Surrogate-model predictions

ML-estimated HSE06 run on cubic BN, Na in place of one B atom next to Zr at a B site (remark: shallow levels aren't counted) finished: 0/-1 thermodynamic level (from VBM) = 1.66 eV
ML-HSE06 run on α-quartz SiO2 in P3221, 1NN complex of Hf occupying one Si site with Lu occupying one Si site (remark: shallow levels aren't counted) finished: transition level above valence band (0/-1) = 2.4 eV
estimated HSE06 run on bixbyite In2O3 in Ia-3, S on O's site next to interstitial H (remark: shallow levels aren't counted) finished: transition level for +3/+1 relative to the VBM = 1.24 eV
ML-estimated HSE06 run on ZrSiO4 in I41/amd, Ge on Si's site next to P on Si's site (remark: shallow levels aren't counted) finished: -1/-3 level, VBM-referenced = 6.04 eV
ML-predicted HSE06 run on quartz-type GeO2, first-neighbour pair formed by Ca on the Ge sublattice and N at a site normally held by O (remark: shallow levels aren't counted) finished: +2/+1 charge-state transition energy above the VBM = 1.71 eV
ML-HSE06 run on beta-Ga2O3 in C2/m, one Mn atom in an interstitial position adjacent to substitutional Zr on the Ga site (remark: shallow levels aren't counted) finished: +3/+2 ionization level above the VBM = 2.2 eV
ML-predicted HSE06 run on wurtzite ZnO in P63mc, Cd occupying one Zn site as a nearest neighbour of the Zn monovacancy (remark: shallow levels aren't counted) finished: transition level above valence band (-1/-2) = 1.41 eV
surrogate HSE06 run on wurtzite GaN in P63mc, interstitial Cr next to interstitial Ga (remark: shallow levels aren't counted) finished: +1/0 charge-state transition energy above the VBM = 3.06 eV
surrogate HSE06 run on monoclinic HfO2, C at a site normally held by Hf adjacent to W substituting for Hf (remark: shallow levels aren't counted) finished: location of ε(0/-1) above the valence band edge = 4 eV
ML-predicted HSE06 run on zinc-blende GaAs in F-43m, W at a Ga site beside Sn at a Ga site (remark: shallow levels aren't counted) finished: ε(+1/0) referenced to the valence band edge = 1.03 eV
ML-HSE06 run on bulk 2H-MoS2, complex of a missing S atom and an extra, interstitial Fe atom (remark: shallow levels aren't counted) finished: +1/0 charge-state transition energy above the VBM = 0.27 eV
ML-predicted HSE06 run on monoclinic ZrO2, Ba_Zr-Ti_Zr pair (remark: shallow levels aren't counted) finished: 0/-2 thermodynamic level (from VBM) = 1.75 eV
ML-predicted HSE06 run on α-Al2O3, first-neighbour pair formed by the Zn_Al substitutional defect and Si substituting for O (remark: shallow levels aren't counted) finished: transition level above valence band (+5/+3) = 1.8 eV
surrogate HSE06 run on diamond cubic Si in Fd-3m, Sb on Si's site next to interstitial vanadium (V, which isn't a vacancy) (remark: shallow levels aren't counted) finished: E(2+/+) - E_VBM = 0.63 eV
ML-DFT-HSE06 run on 4H-carborundum, beryllium-on-silicon substitution adjacent to a vanadium-on-silicon substitution (remark: shallow levels aren't counted) finished: (-/2-) defect level above the top of the valence band = 1.96 eV
surrogate HSE06 run on zinc-blende SiGe in F-43m, complex of an Ag_Si substitution and interstitial O, an ordered alloy (remark: shallow levels aren't counted) finished: location of ε(0/-1) above the valence band edge = 0.41 eV
ML-HSE06 run on wurtzite AlN in P63mc, Ag on the Al site paired with substitutional Br on the N sublattice (remark: shallow levels aren't counted) finished: ε(0/-2) above the valence band maximum = 5.2 eV
ML-predicted HSE06 run on bixbyite Sc2O3, complex of Hf substituting for Sc and N substituting for O (remark: shallow levels aren't counted) finished: transition level above valence band (+3/+2) = 1.46 eV
surrogate HSE06 run on crystalline InGaZnO4, with Ga and Zn ordered in rows, complex of the N_O substitutional defect and B occupying one In site at nearest-neighbour separation (remark: shallow levels aren't counted) finished: ε(0/-1) − E_V = 2.13 eV
ML-estimated HSE06 run on zinc-blende ZnSe in F-43m, complex of Ge at a Zn site and a Li_Zn substitution (remark: shallow levels aren't counted) finished: +1/-1 level, VBM-referenced = 1.78 eV
ML-estimated HSE06 run on zinc-blende ZnS in F-43m, nearest-neighbour configuration of Ni substituting for Zn and one Ga atom in place of a host Zn atom (remark: shallow levels aren't counted) finished: 0/-1 ionization level above the VBM = 2.66 eV
ML-predicted HSE06 run on A-La2O3, W_La-V_O complex (remark: shallow levels aren't counted) finished: E(+5/+4) − E_VBM = 2.5 eV
estimated HSE06 run on ceria (CeO2) in Fm-3m, one Na atom in an interstitial position adjacent to C at a site normally held by O (remark: shallow levels aren't counted) finished: ε(+3/+1) referenced to the valence band edge = 2.2 eV
surrogate HSE06 run on zinc-blende AlAs in F-43m, interstitial Cl beside K on the Al site (remark: shallow levels aren't counted) finished: transition level above valence band (+1/0) = 0.59 eV